Output of a DFT surrogate for materials that may not exist (not simulated directly):

With ML-r2SCAN, we obtain for tetragonal Mn3Pt7 (P4/mmm) a fractional change in magnetic moment per fractional change in volume of 0.45.